Values estimated by a neural network for materials that may not exist (not calculations)

- Mg₈Bi₂O₁₁ [P2₁, no. 4]: ML-r2SCAN electronic permittivity by r2SCAN 4.06
- RhRuTaMg [F4̄3m, no. 216]: ML-r2SCAN bulk modulus 211 GPa
- Pd₂MgAs [Pnma, no. 62]: ML-r2SCAN formation energy -0.58 eV per atom
- Bi₂PbO₅ [Pnma, no. 62]: ML-r2SCAN mean electron effective mass 0.70 electron masses
- TaMoNi14 [P4/mmm]: ML-r2SCAN plasma frequency 2.55 eV
- MgTl₆F₈ [R3̄, no. 148]: ML-r2SCAN formation energy -2.24 eV per atom
- SrCaGa8O14 [Pnma]: ML-r2SCAN bulk modulus 123 GPa
- F-43m ZnSe(110) on P42/mnm GeO2(100), fit 2: ML-r2SCAN+rVV10 with HSE06 band edges valence offset (film less substrate) 3.10 eV
- CuCoC₂O₄ [Cmmm, no. 65]: ML-r2SCAN+U formation energy -0.94 eV per atom
- AlₓGa₁₋ₓAs (x = 0.625)/ZnₓMg₁₋ₓS (x = 0.875) interface, pseudomorphic on AlAs₀.₉₃₇₅P₀.₀₆₂₅(110): ML-HSE06 with spin–orbit coupling (remark: this method failed a lab check) hole barrier from the first layer into the second 1.30 eV
- Ge/Zn0.125Cd0.25Mg0.625S on ZnSe(001): ML-HSE06 with spin–orbit coupling (remark: this method failed a lab check) hole barrier from the first layer into the second 2.50 eV
- P-4m2 InGaSb2(100) [zincblende (110)] on I4/mmm Ba2SnO4(001): ML-r2SCAN+rVV10 (remark: this method failed a lab check) work of separation 0.41 J/m²
- BiNi₄S₄ [I4̄2m, no. 121], (101) face: ML-r2SCAN adsorption energy of Cl by r2SCAN -0.42 eV
- IrLuO₄ [P2/c, no. 13], (100) face: ML-r2SCAN+U+rVV10 ionization potential 5.54 eV
- film of ZnIn₂Se₄(100) on Si(100): ML-r2SCAN+rVV10 with HSE06 band edges valence offset (film less substrate) -0.65 eV
- TiPdGe on top of Ge(110): ML-r2SCAN with HSE06 band edges (remark: this method failed a lab check) electron barrier 0.53 eV